Crystal; Symmetry; System; Theory; Remark; Result
mercury(II) selenide; #154; Cu_Hg defect; an ML model of the study of a defect (r2SCAN+rVV10, against HSE06's band edges, with one trapped carrier's self-interaction removed); further charges may be stable; defect's formation energy in mid-gap, under the growth that favours it 0.44 eV
barium monoselenide; #225; N_Se defect, in the growth that favours it most; ML-r2SCAN+rVV10 with HSE06 band edges; further charges may be stable; formation energy with Fermi level in mid gap 1.84 eV
ZnIn2O4; Fd-3m; Li on Zn's site, in the growth that favours it most; ML-r2SCAN with HSE06 band edges; further charges may be stable; formation energy with Fermi level in mid gap 1.37 eV
strontium metaborate; #60; Y_Sr defect, in the growth that favours it most; ML-r2SCAN with HSE06 band edges; further charges may be stable; formation energy with Fermi level in mid gap -0.05 eV
YP5; P21/m; Si on P's site, in the growth that favours it most; ML-r2SCAN with HSE06 band edges; further charges may be stable; formation energy with Fermi level in mid gap 1.43 eV
ZnSnP14; #62; N_P defect, in the growth that favours it most; ML-r2SCAN with HSE06 band edges; further charges may be stable; formation energy with Fermi level in mid gap 1.20 eV
ZrSnO4; #65; N_i defect; an ML model of the study of a defect (r2SCAN, against HSE06's band edges); further charges may be stable; defect's formation energy in mid-gap, under the growth that favours it 5.91 eV
carborundum; #160; Ni_Si defect; an ML model of the study of a defect (r2SCAN, against HSE06's band edges); further charges may be stable; defect's formation energy in mid-gap, under the growth that favours it 4.27 eV
BScO3; #2; Sc_B defect, in the growth that favours it most; ML-r2SCAN with HSE06 band edges; further charges may be stable; formation energy with Fermi level in mid gap 1.74 eV
Cu2InAlS4; I-4; Li on Cu's site, in the growth that favours it most; ML-r2SCAN with HSE06 band edges; further charges may be stable; formation energy with Fermi level in mid gap 0.08 eV
CaLaAgSe2S; #63; v_Ag defect, in the growth that favours it most; ML-r2SCAN+rVV10 with HSE06 band edges; further charges may be stable; formation energy with Fermi level in mid gap 0.29 eV
Cs3LiZr2Po6; #12; vanadium dopant on a Zr site; an ML model of the study of a defect (r2SCAN, against HSE06's band edges); further charges may be stable; defect's formation energy in mid-gap, under the growth that favours it 0.51 eV
La2O2(O2); #12; Mg_La defect; an ML model of the study of a defect (r2SCAN, against HSE06's band edges); further charges may be stable; defect's formation energy in mid-gap, under the growth that favours it 0.87 eV
InAl2As3; #9; v_Al defect, in the growth that favours it most; ML-r2SCAN+rVV10 with HSE06 band edges; further charges may be stable; formation energy with Fermi level in mid gap 2.64 eV
indium antimonate; #14; Ru_Sb defect, in the growth that favours it most; ML-r2SCAN with HSE06 band edges; further charges may be stable; formation energy with Fermi level in mid gap 1.58 eV
HfZr3Sn4O12; #7; Cl_O defect; an ML model of the study of a defect (r2SCAN+rVV10, against HSE06's band edges); further charges may be stable; defect's formation energy in mid-gap, under the growth that favours it 1.54 eV